{"formula": "V3CrIn2C2", "sg": "#156", "xc": "ML-r2SCAN", "estimated band gap [eV]": 0.0}
{"formula": "VCrCo6", "sg": "#187", "xc": "ML-r2SCAN", "estimated band gap [eV]": 0.0}